Surrogate-model predictions for materials that may not exist (not first-principles results)

With ML-DFT (r2SCAN), we obtain for hafnium arsenide (HfAs) (space group Fm-3m) a modulus of elasticity in shear of 65 GPa. Calculations on CaTi8O16 (space group P-1) with ML-r²SCAN+U yield a hole effective mass of 15.5 mₑ. With ML-DFT (r2SCAN), we obtain for the (10-10) facet of In-Sn compound In5Sn4 (space group P63/mcm) a hydrogen adsorption energy calculated with the r²SCAN functional of 0.37 eV. With ML-r²SCAN+rVV10, we obtain for amorphous Si41Hf39Nb20 oxynitride with 50% N (remark: a learned potential made the glass) a volumetric mass density of 6.25 g/cm^3. With ML-DFT (r2SCAN), we obtain for a Mg2SiO4(1 2 3) slab (space group Imma) an ionization potential (IP) of 5.95 eV. Calculations on a film of rhodium(100) on Ba2ZrS4(001) with ML-r²SCAN+rVV10 with HSE06 band edges (remark: this method failed a lab check) yield a Φ_Bn of -0.71 eV. Calculations on the (1 1 1) facet of Li-Ti-Al compound Li2TiAl (space group Fm-3m) with ML-RPBE yield a CH3 adsorption energy (RPBE) of 0.27 eV. With ML-DFT (r2SCAN), we obtain for the Ti-Pt-In compound TiPt12In3 (space group Im-3m) a formation energy from the elements of -0.59 eV per atom. Calculations on magnesium(0001)/ML tin monosulfide with ML-r²SCAN+rVV10 yield a work of adhesion W_adh for rigid separation of 0.54 J/m^2. Calculations on N on the O site (N_O) in Sr6YRh(BO3)6 (space group R-3) (at the allowed chemical potentials that minimize its formation energy) with ML-r²SCAN with HSE06 band edges (remark: further charges may be stable) yield a formation energy for E_F in the middle of the band gap of 3.40 eV. With ML-hybrid DFT (HSE06), we obtain for SrZrGeO5 (space group C2/c) a predicted electronic band gap of 5.52 eV. Calculations on Sr3P4(100) with a BaNbO3(100) overlayer with ML-r²SCAN+rVV10 (remark: this method failed a lab check) yield an ideal work of separation (W_sep) of 1.28 J/m^2.